Neural-network predictions for materials that may not exist:

Q: What does ML-r2SCAN+rVV10 give for amorphous Ga0.19Sb0.15Te0.66 (remark: a learned potential made the glass)?
A: The formation energy is -0.1 eV per atom.

Task: estimate the ML-HSE06+SOC result for the In0.25Al0.5625Ga0.1875As/In0.125Al0.25Ga0.625As0.125Sb0.875 interface on a (110) GaSb substrate (remark: this method failed a lab check).
Answer: valence band offset Ev(In0.25Al0.5625Ga0.1875As) − Ev(In0.125Al0.25Ga0.625As0.125Sb0.875) -0.5 eV

Q: What does ML-r2SCAN+rVV10 give for monoclinic Ti7Fe2Co8Ge8N2 in C2/m, monoclinic?
A: The predicted band gap is 0.0 eV.

Task: estimate the ML-RPBE result for orthorhombic Y2SnSe5(101) surface in Pbam, orthorhombic.
Answer: CH3 adsorption energy (RPBE) 0.8 eV

Task: estimate the ML-RPBE result for orthorhombic Pd13Bi3(122) surface in Amm2, orthorhombic.
Answer: RPBE-calculated carbon adsorption energy ΔE_C* 2.5 eV

Q: What does ML-r2SCAN+rVV10 with HSE06 band edges give for L12 CuAu3(100)/hexagonal Si3N4(10-10) (remark: this method failed a lab check)?
A: The n-SBH is 4.2 eV.

Q: What does ML-DFT (r2SCAN) give for Mo3F/a-SiO2 (remark: a learned potential made the glass; this method failed a lab check)?
A: The effective work function is 4.0 eV.

Task: estimate the ML-DFT (r2SCAN) result for hexagonal Hf3InB4 in P-6m2, hexagonal (remark: without LO-TO splitting).
Answer: ω_max(Γ) 759 cm⁻¹

Q: What does ML-DFT (r2SCAN) give for hexagonal Y3C2Bi in P63/mmc, hexagonal?
A: The rigidity modulus is 49 GPa.

Task: estimate the ML-DFT (r2SCAN) result for monoclinic SrCuGa2Si in C2, monoclinic.
Answer: ωp 4.4 eV

Task: estimate the ML-r2SCAN and HSE06 result for monoclinic KGdSe2O8 in C2/c, monoclinic.
Answer: low-frequency dielectric constant 8

Task: estimate the ML-r2SCAN+rVV10 result for Ga(010) on an antifluorite-structured Li2O(111) substrate (remark: this method failed a lab check).
Answer: interfacial cleavage energy 0.4 J m-2

Q: What does ML-r2SCAN+rVV10 give for a neutral S vacancy in Ag2CdSiTe2S2 in Fmm2 (S-rich)?
A: The defect formation energy is 2.2 eV.

Q: What does ML-DFT (r2SCAN) give for tetragonal MgZr3Pd4 in I4/mmm, tetragonal?
A: The ωp is 4.5 eV.

Task: estimate the ML-DFT (r2SCAN) result for amorphous Ge33Sb39Ga28 (remark: a learned potential made the glass).
Answer: εs 25

Q: What does ML-r2SCAN with HSE06 band edges give for an Yb-on-Ta antisite defect in monoclinic Yb2ScTaO6 in P21/c, monoclinic (in the growth regime where the defect forms most readily) (remark: further charges may be stable)?
A: The formation energy (EF = Eg/2) is 0.1 eV.

Task: estimate the ML-r2SCAN+rVV10 result for orthorhombic Na2PtO2(010) on top of trigonal SrSb2O6(11-20) (remark: this method failed a lab check).
Answer: work of separation (WoS) 1.5 J m-2

Q: What does ML-r2SCAN+rVV10 give for Na2ZrSe3 in C2/m (remark: without LO-TO splitting)?
A: The ω_max(Γ) is 242 cm⁻¹.

Task: estimate the ML-DFT (r2SCAN) result for rhombohedral FrBrF6 in R-3, rhombohedral.
Answer: CBM effective mass 7 m_0

Q: What does ML-r2SCAN with HSE06 band edges give for a vacancy on the Th sublattice in triclinic HfThO4 in P-1, triclinic (remark: further charges may be stable)?
A: The (−1/0) charge transition level above the VBM is 1.3 eV.

Q: What does ML-HSE06+SOC give for the AlGaSb (Al fraction 0.875)/In0.0625Al0.1875Ga0.75As0.25Sb0.75 interface on a (001) GaSb substrate (remark: this method failed a lab check)?
A: The valence band offset Ev(Al0.875Ga0.125Sb) − Ev(In0.0625Al0.1875Ga0.75As0.25Sb0.75) is -0.2 eV.

Q: What does ML-r2SCAN+U+rVV10 give for K6In3Br14 in P1?
A: The hole eff. mass is 11 m_0.

Q: What does ML-DFT (r2SCAN) give for Ca in Cu at 700 K?
A: The grain boundary segregation free energy is -1.3 eV.

Q: What does ML-r2SCAN+rVV10 with HSE06 band edges give for CoSi2(110)/1L-BiOBr (remark: this method failed a lab check)?
A: The n-SBH is -0.2 eV.